Estimated by a model fitted to DFT

According to estimated r2SCAN+rVV10, the AlNbO4(110) [C2/m]/CsAuCl3(112) [I4/mmm] interface has a work of separation W_sep of 0.47 J/m^2. At the estimated r2SCAN+rVV10 level, the TaP(101) [I4_1md]/Cu6Sn5(110) [C2/c] interface shows a work of separation W_sep of 2.17 J/m^2. At the estimated r2SCAN+rVV10 level, the W5Si3(100) [I4/mcm]/NbC(100) [Fm-3m] interface shows a work of separation W_sep of 2.09 J/m^2. At the estimated r2SCAN+rVV10 level, the CoB(001) [Pnma]/TiGa3(001) [I4/mmm] interface shows a work of separation W_sep of 3.88 J/m^2. At the estimated r2SCAN+rVV10 level, Pm-3m TaIr3(110) on P-3m1 La2O2S(0001) (remark: this method failed a lab check: work of separation) shows a work of separation W_sep of 1.83 J/m^2. At the estimated r2SCAN+rVV10 level, R32 Ni3S2(10-11) on P63/mmc CuAlO2(10-10) (remark: this method failed a lab check: work of separation) shows a work of separation W_sep of 0.56 J/m^2. At the estimated r2SCAN+rVV10 level, the RbPrSe2(10-14) [R-3m]/NdAlO3(10-14) [R-3c] interface shows a work of separation W_sep of 0.79 J/m^2. According to estimated r2SCAN+rVV10, the Pd7Se2(001) [P2_1/c]/Ga2AsP(100) [P-4m2] [zincblende (110)] interface (remark: this method failed a lab check: work of separation) has a work of separation W_sep of 1.73 J/m^2.